ML estimates for known or invented materials (not simulated directly)

compound & symmetry & case & method & VBM depth below vacuum [eV] \\
\hline
monoclinic FeP$_{2}$ (001) & P2$_{1}$/c & from the bulk band edges & ML-r2SCAN & 5.36 \\
cubic AuF$_{6}$Sb (110) & Fm$\bar{3}$m & from the bulk band edges & ML-r2SCAN & 7.35 \\